1. NaSi₆Ti(211) surface (P4/mmm): ML-r2SCAN meta-GGA work function Φ 3.96 eV
2. amorphous Sb30Ge33P16Te21: ML-r2SCAN+rVV10 (remark: a learned potential made the glass) elastic modulus 37.0 GPa
3. Au₃Ge₈Rh₄V (P4/nmm): ML-PBEsol+SOC electrical resistivity at 300 K 52 uOhm cm
4. amorphous Fe73Bi27 oxide: ML-r2SCAN+rVV10 (remark: a learned potential made the glass) mass per unit volume 6.60 g/cm3
5. Cs2AcLaTeS3 (Amm2): ML-r2SCAN+rVV10 electron band mass 0.57 m0
6. Mo(110) on BaF2(110) (fluorite structure): ML-r2SCAN+rVV10 (remark: this method failed a lab check) work of separation 0.55 J/m^2
7. As₂CrLa₂O₄PbPd (Fm-3m): ML-r2SCAN meta-GGA B0 102 GPa
8. AlNbS₆Zn₂(11-20) surface (R-3): ML-r2SCAN meta-GGA surface energy γ 0.35 J/m^2